RhMoB3 (P21/m, #11) / ML-r²SCAN / unscreened plasma frequency: 4.22 eV
Na5MoAsO8 (P-4, #81) / ML-r²SCAN / ΔHf: -1.95 eV per atom